Surrogate-model predictions

At the ML-estimated r2SCAN+rVV10 level, the V(110)/Ru-ended RuSi(111) interface (remark: this method has passed no lab check, and failed one on pairs that react) shows a work of separation W_sep of 4.88 J m⁻². At the ML-estimated r2SCAN+rVV10 level, L12 VIr3(100) on a tetragonal ZnGeP2(100) substrate (remark: this method failed a lab check: work of separation) shows a work of separation W_sep of 3.55 J m⁻². At the ML-estimated r2SCAN+rVV10 level, tetragonal AgGaSe2(103) on an orthorhombic CaSO4(001) substrate shows a work of separation W_sep of 0.29 J m⁻². According to ML-estimated r2SCAN+rVV10, Pm-3n V3Ge(110) on Pnma CaZrO3(001) (remark: this method failed a lab check: work of separation) has a work of separation W_sep of 2.27 J m⁻². According to ML-estimated r2SCAN+rVV10, rhombohedral PdCoO2(01-15) on a tetragonal AgInSe2(101) substrate (remark: this method failed a lab check: work of separation) has a work of separation W_sep of 1.52 J m⁻². At the ML-estimated r2SCAN+rVV10 level, P4/nmm InBi(001) on I41/amd TbAsO4(110) (remark: this method failed a lab check: work of separation) shows a work of separation W_sep of 0.34 J m⁻². According to ML-estimated r2SCAN+rVV10, TaN(10-10) [P-62m] on a rhombohedral Ga2O3(0001) substrate (remark: this method failed a lab check: work of separation) has a work of separation W_sep of 2.96 J m⁻². At the ML-estimated r2SCAN+rVV10 level, tetragonal NbP(101) on a monoclinic TiO(201) substrate shows a work of separation W_sep of 2.75 J m⁻². At the ML-estimated r2SCAN+rVV10 level, bcc Na(110) on a tetragonal InGaP2(001) [zincblende (100)] substrate (remark: this method failed a lab check: work of separation) shows a work of separation W_sep of 1.06 J m⁻². According to ML-estimated r2SCAN+rVV10, B20 PdGa(100) on a trigonal Li2CeP2(0001) substrate (remark: this method failed a lab check: work of separation) has a work of separation W_sep of 1.16 J m⁻². At the ML-estimated r2SCAN+rVV10 level, hexagonal Mg(10-10) on a kesterite Cu2ZnSnS4(100) substrate (remark: this method failed a lab check: work of separation) shows a work of separation W_sep of 1.4 J m⁻². At the ML-estimated r2SCAN+rVV10 level, tetragonal CoSn2(100) on a tetragonal Zr2Ni(110) substrate shows a work of separation W_sep of 3.02 J m⁻². At the ML-estimated r2SCAN+rVV10 level, hexagonal PtSn(10-10) on an A15 Nb3Au(100) substrate shows a work of separation W_sep of 3.18 J m⁻². At the ML-estimated r2SCAN+rVV10 level, cubic LaRu2(111) on a B2 ErMg(111) substrate shows a work of separation W_sep of 3.04 J m⁻². According to ML-estimated r2SCAN+rVV10, orthorhombic BaPbO3(001) on an orthorhombic Zn2SnO4(010) [spinel (110)] substrate has a work of separation W_sep of 1.57 J m⁻². According to ML-estimated r2SCAN+rVV10, Cmcm FeAl6(001) on P63/mmc Tm(0001) has a work of separation W_sep of 3.12 J m⁻². According to ML-estimated r2SCAN+rVV10, I41/amd WB(001) on P4/mmm TiAlN2(001) [rock salt (100)] has a work of separation W_sep of 2.83 J m⁻². At the ML-estimated r2SCAN+rVV10 level, trigonal La2O2S(0001) on a delafossite CuCrO2(1-102) substrate shows a work of separation W_sep of 1.24 J m⁻². According to ML-estimated r2SCAN+rVV10, body-centered tetragonal In(101) on a rhombohedral InSe(0001) substrate (remark: this method failed a lab check: work of separation) has a work of separation W_sep of 0.31 J m⁻². According to ML-estimated r2SCAN+rVV10, tetragonal TiAlN2(110) [rock salt (100)] on a rutile RuO2(100) substrate has a work of separation W_sep of 2.78 J m⁻². At the ML-estimated r2SCAN+rVV10 level, rhombohedral LiPb(11-20) on an orthorhombic Zr3AlN(021) substrate shows a work of separation W_sep of 1.89 J m⁻². According to ML-estimated r2SCAN+rVV10, hexagonal WB2(10-12) on a cubic KCl(100) substrate (remark: this method failed a lab check: work of separation) has a work of separation W_sep of 0.59 J m⁻². According to ML-estimated r2SCAN+rVV10, AlB2-type YSi2(11-20) on a tetragonal CoPt(101) substrate has a work of separation W_sep of 3.15 J m⁻². According to ML-estimated r2SCAN+rVV10, tetragonal BaSe3(100) on a β-TeO3(0001) substrate has a work of separation W_sep of 1.83 J m⁻². According to ML-estimated r2SCAN+rVV10, R-3m RbTbS2(10-14) on P63mc PbI2(0001) has a work of separation W_sep of 0.24 J m⁻². According to ML-estimated r2SCAN+rVV10, L12 VRh3(110) on a hexagonal C(0001) substrate has a work of separation W_sep of 1.17 J m⁻². At the ML-estimated r2SCAN+rVV10 level, cubic GeTe(110) on a tetragonal LaOF(001) substrate shows a work of separation W_sep of 0.44 J m⁻². According to ML-estimated r2SCAN+rVV10, trigonal Co2AlSi2(0001) on a MAX-phase Zr2InN(0001) substrate has a work of separation W_sep of 4.22 J m⁻². According to ML-estimated r2SCAN+rVV10, the Ir(111)/BaWO4(101) interface (remark: this method failed a lab check: a work of adhesion's change between two substrates) has a work of separation W_sep of 0.63 J m⁻². At the ML-estimated r2SCAN+rVV10 level, I4/mmm In(110) on P-6m2 ZrTe(11-20) shows a work of separation W_sep of 1.35 J m⁻². At the ML-estimated r2SCAN+rVV10 level, bcc Na(111) on a fcc Pd(111) substrate shows a work of separation W_sep of 2.01 J m⁻². According to ML-estimated r2SCAN+rVV10, R-3c NaNO3(0001) on R-3c TeO3(0001) has a work of separation W_sep of 0.61 J m⁻².